Formula	Symmetry	Theory	Shear modulus μ [GPa]
Sr3Ti4CuSi4Au7	C2	ML-DFT (r2SCAN)	40